Estimated by a model fitted to DFT

Q: What does estimated r²SCAN+rVV10 give for P42/mnm RuO2(110) on P4/mbm Nb3B2(100)?
A: The work of separation is 5.01 J/m².

Q: What does estimated r²SCAN+rVV10 give for W2C(010)/PdCu3(111)?
A: The work of separation is 4.08 J/m².

Task: estimate the estimated r²SCAN+rVV10 result for FeF2(001)/YOF(0001).
Answer: work of separation 0.77 J/m²

Task: estimate the estimated r²SCAN+rVV10 result for Zr(0001)/Tb(0001).
Answer: work of separation 2.7 J/m²

Q: What does estimated r²SCAN+rVV10 give for TiSb2(101)/tetragonal MoO2(100)?
A: The work of separation is 1.23 J/m².

Q: What does estimated r²SCAN+rVV10 give for TaSi2(0001)/CaMg2N2(0001) (remark: this method failed a lab check: work of separation)?
A: The work of separation is 1.55 J/m².

Task: estimate the estimated r²SCAN+rVV10 result for Co2AlSi2(01-11)/NiB(111).
Answer: work of separation 3.03 J/m²

Task: estimate the estimated r²SCAN+rVV10 result for MnP-structured NiSi(210) with a Cr(110) overlayer (remark: this method has passed no lab check, and failed one on pairs that react).
Answer: work of separation 3.67 J/m²

Task: estimate the estimated r²SCAN+rVV10 result for NbIr(100)/Sr2Nb2O7(010) (remark: this method failed a lab check: work of separation).
Answer: work of separation 2.74 J/m²

Q: What does estimated r²SCAN+rVV10 give for NbAs2(001)/β-MoTe2(001)?
A: The work of separation is 1.3 J/m².

Task: estimate the estimated r²SCAN+rVV10 result for ThO2(110)/Ba3As2O8(01-12).
Answer: work of separation 1.3 J/m²

Task: estimate the estimated r²SCAN+rVV10 result for Lu(0001)/Ni3S2(21-31).
Answer: work of separation 3.43 J/m²

Task: estimate the estimated r²SCAN+rVV10 result for monoclinic tungsten trioxide-structured WO3(001) with a RuAl(110) overlayer (remark: this method failed a lab check: a work of adhesion's change between two substrates).
Answer: work of separation 1.13 J/m²

Q: What does estimated r²SCAN+rVV10 give for I4/mmm MoSi2(001) on P-3m1 Nd2O3(0001) (remark: this method failed a lab check: work of separation)?
A: The work of separation is 1.61 J/m².

Task: estimate the estimated r²SCAN+rVV10 result for P-3m1 Sc2C(01-11) on Immm Nb3B4(001).
Answer: work of separation 4.22 J/m²

Q: What does estimated r²SCAN+rVV10 give for Pt2Si3(0001)/TaTe4(100)?
A: The work of separation is 1.02 J/m².